Machine-learning estimates, not calculations

| Compound | Space group | Case | Theory | Remark | Result |
|---|---|---|---|---|---|
| 3C-SiC | F-43m | Ge on C's site next to vanadium (V, which isn't a vacancy) on C's site | surrogate HSE06 | - | E_bind (positive means attraction) for Ge_C^{0} + vanadium_C^{1+} -> (Ge_C-vanadium_C)^{1+} 0.07 eV |
| monoclinic ZrO2 | - | first-neighbour pair formed by B at a site normally held by Zr and Ga occupying one Zr site | surrogate HSE06 | shallow levels aren't counted | transition level above valence band (+1/0) 0.7 eV |
| theta-Al2O3 | C2/m | Ca_Al-Ge_Al complex | estimated HSE06 | shallow levels aren't counted | transition level below conduction band (+1/0) 6.13 eV |
| wurtzite AlN | - | nearest-neighbour configuration of one K atom in an interstitial position and Ag at a site normally held by Al | ML-estimated HSE06 | shallow levels aren't counted | transition level above valence band (0/-1) 1.69 eV |